Estimates for ideal, clean interfaces

Pm-3m Cu3Au(100) on Pna21 BiInO3(110) was studied in ML-estimated r2SCAN+rVV10 (remark: this method failed a lab check: work of separation), where its work of separation W_sep equals 1.01 J/m^2.

Within ML-estimated r2SCAN+rVV10, the cubic NbN(100)/CrB-type NiB(110) interface is found to have a work of separation W_sep of 2.19 J/m^2.

the interface between Cu(001) and N-terminated Ti3AlN(001) was studied in ML-estimated r2SCAN+rVV10 (remark: this method has passed no lab check, and failed one on pairs that react), where its work of separation W_sep equals 2.62 J/m^2.

the cubic Sc4C3(100)/tetragonal Zr3GeO8(001) interface was studied in ML-estimated r2SCAN+rVV10, where its work of separation W_sep equals 2.52 J/m^2.

the hexagonal Nb3S4(10-10)/rhombohedral MgCN2(01-12) interface was studied in ML-estimated r2SCAN+rVV10 (remark: this method failed a lab check: work of separation), where its work of separation W_sep equals 0.86 J/m^2.

Within ML-estimated r2SCAN+rVV10, the cubic Mo3Ge(111)/cubic AcH2(111) interface is found to have a work of separation W_sep of 2.68 J/m^2.

Within ML-estimated r2SCAN+rVV10, the orthorhombic Ir2Si(001)/cubic Ca(111) interface is found to have a work of separation W_sep of 3.13 J/m^2.

the hexagonal YSi2(10-10)/tetragonal CoPt(001) interface was studied in ML-estimated r2SCAN+rVV10, where its work of separation W_sep equals 4.03 J/m^2.

Within ML-estimated r2SCAN+rVV10, Pmn21 Cu2MgSiSe4(010) on C2/c MgGeO3(11-1) is found to have a work of separation W_sep of 0.69 J/m^2.

P-42m AgIn5Se8(001) on Fm-3m LaP(100) was studied in ML-estimated r2SCAN+rVV10, where its work of separation W_sep equals 0.79 J/m^2.

Within ML-estimated r2SCAN+rVV10, the face-centered cubic Pt(111)/zircon-type CaCrO4(101) interface (remark: this method failed a lab check: work of separation) is found to have a work of separation W_sep of 0.82 J/m^2.

Within ML-estimated r2SCAN+rVV10, Cmcm Nb2B3(010) on Pm-3m TmIn3(100) is found to have a work of separation W_sep of 3.58 J/m^2.

Within ML-estimated r2SCAN+rVV10, the body-centered cubic Mo(100)/cubic antiperovskite Na3OCl(110) interface (remark: this method failed a lab check: work of separation) is found to have a work of separation W_sep of 1.48 J/m^2.

Within ML-estimated r2SCAN+rVV10, the cubic TiRu(110)/orthorhombic CdP2(100) interface (remark: this method failed a lab check: work of separation) is found to have a work of separation W_sep of 2.21 J/m^2.

Within ML-estimated r2SCAN+rVV10, the monoclinic As2Te3(001)/orthorhombic YFeO3(100) interface is found to have a work of separation W_sep of 0.61 J/m^2.

Within ML-estimated r2SCAN+rVV10, the hexagonal TiB2(0001)/tetragonal Ba2TiSi2O8(110) interface (remark: this method failed a lab check: work of separation) is found to have a work of separation W_sep of 2.63 J/m^2.

the cubic SrS(100)/tetragonal GeO2(100) interface was studied in ML-estimated r2SCAN+rVV10, where its work of separation W_sep equals 0.73 J/m^2.

the hexagonal Nb3Te4(10-10)/hexagonal NdGa2(0001) interface was studied in ML-estimated r2SCAN+rVV10, where its work of separation W_sep equals 1.8 J/m^2.

Within ML-estimated r2SCAN+rVV10, the tetragonal Ta5Si3(110)/cubic FeNi3(110) interface is found to have a work of separation W_sep of 5.2 J/m^2.

Within ML-estimated r2SCAN+rVV10, the monoclinic HfZrO4(001) [ferroelectric hafnia (100)]/orthorhombic InS(100) interface is found to have a work of separation W_sep of 0.67 J/m^2.

the B2 PrCd(110)/palmierite-type Ba3P2O8(0001) interface was studied in ML-estimated r2SCAN+rVV10 (remark: this method failed a lab check: work of separation), where its work of separation W_sep equals 0.47 J/m^2.

the monoclinic As2S3(010)/PuBr3-type DyCl3(010) interface was studied in ML-estimated r2SCAN+rVV10, where its work of separation W_sep equals 0.21 J/m^2.

Within ML-estimated r2SCAN+rVV10, the orthorhombic Ir3Si4(100)/cubic LaRu2(100) interface is found to have a work of separation W_sep of 3.93 J/m^2.

the cubic ZrRu(111)/α-Th(110) interface was studied in ML-estimated r2SCAN+rVV10, where its work of separation W_sep equals 4.12 J/m^2.